Learned estimates of DFT results (not calculations)

Calculations on Cd₉Al₆Te₃As₁₄ [C2/c] with ML-G0W0 with spin-orbit coupling yield a predicted band-gap energy of 1.10 eV. Calculations on Ni₅HoSi₃ [Pnma] with ML-HSE06 hybrid DFT (remark: 4f levels left out) yield a predicted band-gap energy of 0.00 eV. With ML-HSE06 hybrid DFT, we obtain for W₂ScKO₈ [P-3m1] a predicted band-gap energy of 5.84 eV. With ML-HSE06 hybrid DFT, we obtain for Sr9Ca7As15 [P-3] a predicted band-gap energy of 0.16 eV. With ML-HSE06 hybrid DFT, we obtain for CaGeAs₂ [I-42d] a predicted band-gap energy of 1.19 eV. Calculations on ZnNaPSe₄ [P2/c] with ML-HSE06 hybrid DFT yield a predicted band-gap energy of 2.48 eV. With ML-HSE06 hybrid DFT, we obtain for Nb₂BaRb₂O₇ [Fmm2] a predicted band-gap energy of 3.50 eV. Calculations on GaYTeO₆ [P2₁] with ML-HSE06 hybrid DFT yield a predicted band-gap energy of 4.60 eV.